# Properties predicted by machine learning for real and hypothetical materials (not calculations)

[ML-DFT-r2SCAN] Ni3Ge3SeS (P4/mmm): largest local moment = 0.304 μ_B
[ML-DFT-r2SCAN] Mn6Nb4Fe2Ni4Te (Pm): largest local moment = 3.45 μ_B